Approximate values: calculated results with some random noise added.

[approximate PBE0] The double acceptor level (−/2−) above E_v for Zn on In's site next to interstitial F in bixbyite In2O3 (Ia-3) (remark: Zn_In–F_i can rearrange into a lower defect) is about 1.65 eV.
Checked the approximate PBE0 donor level (+/0) above E_v for the complex formed by Ti at the Si position and C at the N position (Ti_Si–C_N) in β-silicon nitride (P63/m) and got about 1.44 eV.
Modelling the complex formed by an O-site vacancy and Lu at the Hf position (V_O–Lu_Hf) in m-hafnium oxide (remark: at or just beyond a band edge in HSE06) with approximate r2SCAN, one finds that the triple acceptor level (2−/3−) above E_v is about 5.0 eV.
For the complex formed by Al at the Si position and Al at the Si position (Al_Si–Al_Si) in beta-silicon nitride, approximate HSE06 gives the acceptor level (0/−) above E_v as 0.4 eV.
The predicted transition level (+/−) above E_v for the complex formed by S at the O position and P at the Si position (S_O–P_Si) in low quartz (silica), using approximate HSE06, is about 5.2 eV.
Method: approximate r2SCAN; property: acceptor level (0/−) above E_v; structure: the complex formed by H in an interstitial position and a substitutional B atom (H_i–B_C) in diamond (carbon); value: 3.74 eV.
For a system consisting of interstitial F next to interstitial H in InGaZnO4 (P2/m, an ordered alloy), the approximate r2SCAN donor level (+/0) above E_v is about -0.41 eV.
In this work, the acceptor level (0/−) above E_v for the complex formed by Si at the Zr position and La at the Zr position (Si_Zr–La_Zr) in monoclinic zirconia at the approximate r2SCAN level is about 0.3 eV.
For Ga on Hf's site next to Ta on Hf's site in HfZrO4 (Pc, an ordered alloy) (remark: some electrons of Ga_Hf–Ta_Hf(-4) may be the host's own; some electrons of Ga_Hf–Ta_Hf(-5) may be the host's own; Ga_Hf–Ta_Hf(-5) may not be converged; the host may rearrange around Ga_Hf–Ta_Hf(-5); the host may rearrange around Ga_Hf–Ta_Hf(-4)), we find the approximate r2SCAN transition level (4−/5−) above E_v to be 4.37 eV.
The approximate HSE06 functional places the donor level (+/0) above E_v for the complex formed by Ga at the Al position and Ga at the Al position (Ga_Al–Ga_Al) in alpha-alumina at about 0.28 eV.
With approximate HSE06, the triple acceptor level (2−/3−) above E_v for a Ga-site vacancy (V_Ga) in gallium arsenide (remark: v_Ga can rearrange into a lower defect) is 0.41 eV.
Going by approximate r2SCAN, the double acceptor level (−/2−) above E_v for the complex formed by a Se-site vacancy and a Se-site vacancy (V_Se–V_Se) in 2H-tungsten diselenide (remark: at or just beyond a band edge in HSE06) should be about 1.3 eV.
What does approximate PBE0 give for the donor level (+/0) above E_v of the complex formed by Ge at the Si position and C at the N position (Ge_Si–C_N) in β-silicon nitride? 1.28 eV.
Approximate HSE06 triple acceptor level (2−/3−) above E_v for the complex formed by F in an interstitial position and Li at the Ga position (F_i–Li_Ga) in gallium nitride (remark: Li_Ga–F_i can rearrange into a lower defect): about 2.30 eV.
Density functional theory with approximate r2SCAN puts the double donor level (2+/+) above E_v for the complex formed by Ti at the Si position and a Si-on-N antisite defect (Ti_Si–Si_N) in beta-silicon nitride (P63/m) at about 0.88 eV.
[approximate r2SCAN] The donor level (+/0) above E_v for the complex formed by a La-site vacancy and Si at the Al position (V_La–Si_Al) in rhombohedral lanthanum aluminate (remark: the host may rearrange around Si_Al–v_La(+1); the host may rearrange around Si_Al–v_La(0)) is about 0.15 eV.
The approximate HSE06 number for the transition level (5+/3+) above E_v of the complex formed by Sr at the Hf position and N at the O position (Sr_Hf–N_O) in polar orthorhombic hafnium oxide (Pca21) (remark: the host may rearrange around N_O–Sr_Hf(+5); N_O–Sr_Hf(+5) may not be converged; the host may rearrange around N_O–Sr_Hf(+3)) is about 1.12 eV.
